Estimated by a model fitted to DFT

Vacancy-mediated Zr diffusion on the Zn sublattice in zinc-blende TeZn (net charge 0) was studied in estimated HSE06, where its migration barrier equals 1.47 eV.